Surrogate-model predictions

ML-predicted r2SCAN+rVV10 predicts that NbTe4(100)/monoclinic ZrO2(11-1) (remark: this method failed a lab check: work of separation) has an ideal work of separation of 0.43 J/m². ML-predicted r2SCAN+rVV10 gives P-3m1 Ta2C(0001) on P6/mmm VB2(10-11) an ideal work of separation of 5.19 J/m². ML-predicted r2SCAN+rVV10 gives P42/mnm RuO2(110) on R-3m BaGeF6(01-12) (remark: this method failed a lab check: work of separation) an ideal work of separation of 0.54 J/m². ML-predicted r2SCAN+rVV10 gives YB2(11-20)/CaWO4(112) (remark: this method failed a lab check: work of separation) an ideal work of separation of 1.14 J/m². ML-predicted r2SCAN+rVV10 gives P-421c Pd4Se(001) on Fm-3m LaMg3(100) an ideal work of separation of 4.06 J/m². ML-predicted r2SCAN+rVV10 predicts that BAs(111)A/TiS2(0001) has an ideal work of separation of 1.67 J/m². ML-predicted r2SCAN+rVV10 gives Ir2Si(100)/LaCu2(10-11) an ideal work of separation of 3.52 J/m². ML-predicted r2SCAN+rVV10 gives R-3m PdCoO2(01-12) on C2/m BaBiO3(10-1) (remark: this method failed a lab check: work of separation) an ideal work of separation of 1.53 J/m².